Estimates for ideal, clean interfaces

surrogate r2SCAN+rVV10 run on film of fcc lead (100) on rhombohedral thallium bismuth sulfide (0001) (remark: this method failed a lab check: work of separation) finished: ideal work of separation (W_sep) = 0.38 J/m²
surrogate r2SCAN+rVV10 run on film of trigonal CuScS2 (11-20) on cubic NbRuSb (100) finished: ideal work of separation (W_sep) = 1.88 J/m²
surrogate r2SCAN+rVV10 run on film of trigonal CaCd2As2 (0001) on cubic cadmium fluoride (111) finished: ideal work of separation (W_sep) = 0.53 J/m²
surrogate r2SCAN+rVV10 run on film of tetragonal CdZnTe2 (100) [zincblende (110)] on cubic potassium bromide (100) finished: ideal work of separation (W_sep) = 0.19 J/m²
surrogate r2SCAN+rVV10 run on Mo(110) on CaCO3(10−14) (calcite structure) (remark: this method failed a lab check: a work of adhesion's change between two substrates) finished: separation work = 0.99 J/m²
surrogate r2SCAN+rVV10 run on film of rhombohedral RbYS2 (11-20) on trigonal lanthanum oxide (01-11) finished: ideal work of separation (W_sep) = 0.94 J/m²
surrogate r2SCAN+rVV10 run on Pnma Sr3SiO(010) on P-421m BaS3(001) finished: ideal work of separation (W_sep) = 1.74 J/m²
surrogate r2SCAN+rVV10 run on Zn(0001) on IrSi(011) (MnP structure) (remark: this method has passed no lab check, and failed one on pairs that react) finished: separation work = 1.99 J/m²
surrogate r2SCAN+rVV10 run on cadmium (0001) on a hafnium germanate (001) substrate (remark: this method failed a lab check: a work of adhesion's change between two substrates) finished: separation work = 0.5 J/m²
surrogate r2SCAN+rVV10 run on Pm-3m HoRh(111) on Fm-3m NaBr(100) (remark: this method failed a lab check: work of separation) finished: ideal work of separation (W_sep) = 0.66 J/m²
surrogate r2SCAN+rVV10 run on P6/mmm SrAg5(0001) on Cmcm CsCuO(110) (remark: this method failed a lab check: work of separation) finished: ideal work of separation (W_sep) = 0.39 J/m²
surrogate r2SCAN+rVV10 run on film of orthorhombic Y4C5 (010) on hexagonal holmium (0001) finished: ideal work of separation (W_sep) = 2.89 J/m²
surrogate r2SCAN+rVV10 run on film of hexagonal YCuO2 (11-20) on tetragonal magnesium silicon arsenide (001) finished: ideal work of separation (W_sep) = 1.61 J/m²
surrogate r2SCAN+rVV10 run on nickel (001) on a barium sulfate (100) substrate (remark: this method failed a lab check: a work of adhesion's change between two substrates) finished: separation work = 0.71 J/m²
surrogate r2SCAN+rVV10 run on film of cubic PtAl (100) on silica (001) [I-42d] (remark: this method failed a lab check: work of separation) finished: ideal work of separation (W_sep) = 2.4 J/m²
surrogate r2SCAN+rVV10 run on Fm-3m ZrC(100) on Cmcm Fe3Al2Si4(021) finished: ideal work of separation (W_sep) = 2.58 J/m²